# ML estimates for real and hypothetical materials

ML-DFT-r2SCAN run on Sr₂PdSn₂O₈ (No. 12) finished: formation energy = -2.0 eV per atom
ML-DFT-r2SCAN run on Ir7Ge2 (P-3m1), (10-10) surface finished: surface energy = 2.0 J/m²
ML-DFT-r2SCAN run on a-Ni₄₅Hf₁₉Nb₁₉Fe₁₇ (remark: a learned potential made the glass) finished: formation energy = -0.1 eV/atom
ML-r²SCAN+D3 run on melt-quenched amorphous Sb₈₃Ga₁₇ (remark: a learned potential made the glass) finished: formation energy = -0.1 eV/atom
ML-DFT-r2SCAN run on CdB₄CO₉ (No. 31) finished: mean electron effective mass = 0.8 electron masses
ML-r²SCAN+rVV10 run on Na₂HfTe₃ (No. 15) finished: hole mass = 0.5 m_e
ML-r²SCAN, quasi-harmonic to first order run on CoAg8 (I4/mmm) finished: mean linear thermal expansion at 300 K by r2SCAN = 20 10⁻⁶/K
ML-DFT-r2SCAN run on amorphous SiO₂/HfO₂ with a mixed-oxide dipole layer (75% La, 25% Ba) (remark: a learned potential made the glass; this method failed a lab check; the HfO2 is largely crystalline) finished: threshold shift = -0.89 V
ML-r²SCAN+rVV10 with HSE06 band edges run on monolayer palladium disulfide on a dicalcium nitride electrode (remark: this method failed a lab check) finished: electron barrier = 0.7 eV
ML-r²SCAN+rVV10 run on face-centered cubic aluminum (111)/face-centered cubic palladium (111), lattice match 2 (remark: this method failed a lab check) finished: work of separation = 4.8 J/m²
ML-r²SCAN with HSE06 band edges run on ScCuS₂ (No. 14), Cd substituting for Cu (Cd_Cu) (remark: further charges may be stable) finished: transition level above valence band (+1/0) = 1.9 eV
ML-DFT-r2SCAN run on Co₄Cu₂NiGe₉Rh₂ (No. 66) finished: predicted band gap = 0.0 eV
ML-DFT-r2SCAN run on BaTiTeO₆ (No. 24) finished: mean electron effective mass = 1.1 electron masses
ML-DFT-r2SCAN run on Rb₄Ta₂O₇ (No. 11) finished: shear modulus = 12 GPa
ML-r²SCAN+rVV10 run on melt-quenched amorphous Mg₈₄H₁₆ (mass density 2.618 g cm⁻³) (remark: a learned potential made the glass) finished: formation energy = 0.1 eV/atom
ML-DFT-HSE06 run on BaMg₂Si₂O₇ (No. 63), vacant Mg site (Va_Mg) (remark: further charges may be stable) finished: transition level above valence band (0/-1) = 1.3 eV